# Neural-network predictions for possibly hypothetical materials

With ML-r2SCAN meta-GGA, we obtain for the (10-11) face of Hf2In8Ni3Pd11 in P-3m1, #164 a surface formation energy of 1.30 J/m^2.
Calculations on the (111) face of Eu2Pb2O7 pyrochlore with ML-r2SCAN meta-GGA yield a surface formation energy of 1.00 J/m^2.
Calculations on the (100) face of RhPt3Ge2 in Pmc21, #26 with ML-r2SCAN meta-GGA yield a surface formation energy of 1.45 J/m^2.
With ML-r2SCAN meta-GGA, we obtain for the (10-1) face of Sb11AsF36 in C2/c, #15 a surface formation energy of 0.18 J/m^2.